Properties predicted by machine learning for materials that may not exist (not simulated directly)

Calculations on amorphous Si69Sc31 oxynitride with 24% N with an ML model of a learned potential yield a density of 2.86 g/cm³.
Calculations on amorphous Si59Al32Ti9 oxide with an ML model of a learned potential yield a density of 2.39 g/cm³.
Calculations on Sb36As33S31 glass with an ML model of a learned potential yield a density of 4.66 g/cm³.
With an ML model of a learned potential, we obtain for amorphous Se67Al33 oxynitride with 14% N a density of 3.55 g/cm³.
Calculations on 89.5SiO2–10.5Sc2O3 glass (mol%) with an ML model of a learned potential yield a density of 2.38 g/cm³.
Calculations on 98.5SiO2–1.5Ta2O5 glass (mol%) with an ML model of a learned potential yield a density of 2.34 g/cm³.
Calculations on Ge20Sb8Te72 glass with an ML model of a learned potential yield a density of 5.53 g/cm³.
Calculations on Ge27Sb22Si8Se21Te22 glass with an ML model of a learned potential yield a density of 4.99 g/cm³.
Calculations on amorphous Ga72Sc28 oxynitride with 22% N with an ML model of a learned potential yield a density of 4.26 g/cm³.
With an ML model of a learned potential, we obtain for Ge33Sb4Si5S58 glass a density of 3.09 g/cm³.
With an ML model of a learned potential, we obtain for amorphous S86Ti14 oxide a density of 3.04 g/cm³.
With an ML model of a learned potential, we obtain for amorphous Sb9Ga12S79 a density of 2.83 g/cm³.
Calculations on 64.9SiO2–30.4Ta2O5–4.7Sc2O3 glass (mol%) with an ML model of a learned potential yield a density of 4.46 g/cm³.
Calculations on amorphous As58Te28Sb14 with an ML model of a learned potential yield a density of 5.36 g/cm³.
Calculations on amorphous La50Al36Si14 oxide with an ML model of a learned potential yield a density of 4.75 g/cm³.
Calculations on Te18Ge30Se52 glass with an ML model of a learned potential yield a density of 4.42 g/cm³.
Calculations on Ge15Sb32Te53 glass with an ML model of a learned potential yield a density of 5.88 g/cm³.
Calculations on Ga29Si15S44Te12 glass with an ML model of a learned potential yield a density of 3.23 g/cm³.
Calculations on Ga5Ta8S64Se23 glass with an ML model of a learned potential yield a density of 3.09 g/cm³.
Calculations on Ti0.55Si0.45O1.825N0.117 glass with an ML model of a learned potential yield a density of 3.17 g/cm³.
With an ML model of a learned potential, we obtain for amorphous Te11Se89 a density of 4.31 g/cm³.
Calculations on 65.8SiO2–28.9Al2O3–5.4La2O3 glass (mol%) with an ML model of a learned potential yield a density of 2.81 g/cm³.
With an ML model of a learned potential, we obtain for amorphous Ge6Sb9Se60S25 a density of 3.84 g/cm³.
With an ML model of a learned potential, we obtain for Si0.81Ta0.19O1.55N0.364 glass a density of 3.42 g/cm³.